## BeCo(PO4)2(010) slab [P2_1/m], from the bulk band edges
ML-r²SCAN results
valence band maximum below the vacuum level: 8.62 eV

## monolayer GaTe on Co(10-10)
ML-r2SCAN+rVV10 with HSE06 band edges results
remark: this method failed a lab check
n-type SBH: 0.61 eV

## amorphous B0.75Ti0.25O1.63
ML-r2SCAN with HSE06's shift results
remark: a learned potential made the glass; this method failed a lab check
estimated Tauc-plot optical bandgap: 4.67 eV

## SnB6Se8 [P-3m1], Dy-for-Sn substitution
ML-r2SCAN with HSE06 band edges results
remark: further charges may be stable; 4f levels left out
(+1/0) level relative to the valence band maximum: 1.54 eV

## EuH2 [Pna21]
ML-HSE results
estimated band gap Eg: 1.36 eV

## NiIn2Se4 [P-3m1]
ML-r2SCAN+rVV10 results
valence-band hole effective mass: 2.26 m₀

## Ti5Sn2H8 [Cmmm]
ML-GGA-PBEsol results
formation energy per atom: -0.45 eV per atom

## P9H7AgN2 [P21], H vacancy
ML-HSE results
remark: further charges may be stable
(0/−1) level relative to the valence band maximum: 1.36 eV

## Ti3CN2 [Cmmm]
ML-r²SCAN results
shear modulus G: 208 GPa

## PdNiCuGa [Pmmm]
ML-r²SCAN results
plasma frequency: 4.00 eV

## amorphous Sr0.57Al0.26Si0.17O1.3
an ML model of a learned potential results
density: 3.80 g/cm³

## amorphous Zr43Hf37Si11Y9 oxide
ML-r²SCAN results
remark: a learned potential made the glass
ε(0): 19.0

## MgTeO3(OH) [Immm]
ML-r2SCAN+U results
bulk modulus B: 60 GPa

## OsO2 on ZnO(10-10)
ML-r2SCAN with HSE06 band edges results
remark: this method failed a lab check
n-type SBH: 0.73 eV

## CeTi2CrBi2O10 [P4mm]
ML-r2SCAN+U+rVV10 results
estimated band gap Eg: 0.52 eV

## amorphous La0.66Nb0.34O1.84
ML-r2SCAN+rVV10 results
remark: a learned potential made the glass
density: 5.80 g/cm³

## HgGa2S4 [I-42m]
ML-HSE06+D3 results
estimated band gap Eg: 2.51 eV

## Co2Si(100) (Pnma) deposited on TaN(100) (Fm-3m)
ML-r2SCAN+rVV10 results
remark: this method failed a lab check
ideal work of separation (W_sep): 4.37 J/m2

## NbTe2 [R3m], Te vacancy diffusion, path: the easiest
ML-r2SCAN+rVV10 on a learned potential's paths results
migration energy ΔEm: 1.14 eV

## Fe8PdSb7Te8O48(021) slab [C2]
ML-r²SCAN results
E_surf: 0.77 J/m2

## amorphous Ge0.23Si0.1Sb0.67
ML-r2SCAN+rVV10 results
remark: a learned potential made the glass
density: 5.62 g/cm³

## Al0.0625Ga0.9375As0.3125P0.6875/Al0.8125Ga0.1875As0.375P0.625 interface on GaAs0.8125P0.1875(001)
ML-HSE06 + spin-orbit coupling results
remark: this method failed a lab check
barrier height for holes going from Al0.0625Ga0.9375As0.3125P0.6875 to Al0.8125Ga0.1875As0.375P0.625: 0.44 eV

## beryllium in nickel at 550 K
ML-r²SCAN results
grain-boundary segregation free energy ΔG_seg: -0.39 eV

## Zr3Ga on amorphous ZrO2
ML-r²SCAN results
remark: a learned potential made the glass; this method failed a lab check
effective work function (EWF): 3.70 eV

## Ti5Si3/O-terminated diamond(110) metal-semiconductor junction
ML-r2SCAN with HSE06 band edges results
remark: this method failed a lab check
n-type SBH: 3.17 eV

## In0.6875Al0.3125P/Cd0.25Mg0.75S interface on GaAs(001)
ML-HSE06 + spin-orbit coupling results
remark: this method failed a lab check
barrier height for electrons going from In0.6875Al0.3125P to Cd0.25Mg0.75S: -0.09 eV

## lead in platinum at 400 K
ML-r²SCAN results
grain-boundary segregation free energy ΔG_seg: -0.62 eV

## amorphous Ga0.27Se0.73
ML-HSE results
remark: a learned potential made the glass
estimated band gap excluding tail states: 1.93 eV

## Te(10-10) (P3_121) on a ZnO(10-10) (P6_3mc) substrate
ML-r2SCAN+rVV10 with HSE06 band edges results
barrier height for holes going from Te to ZnO: 1.84 eV

## Pb2CaO2BrCl [Cm]
ML-HSE results
estimated band gap Eg: 3.63 eV

## Li2CaGeSe4 [I-42m], vacancy on the Ca sublattice, Δμ at the growth limit of lowest defect ΔHf
ML-r2SCAN with HSE06 band edges results
remark: further charges may be stable
formation energy (EF = Eg/2): 0.70 eV

## bcc Ti, single gallium impurity atom
ML-r²SCAN results
dissolution energy from the elemental solute: -1.21 eV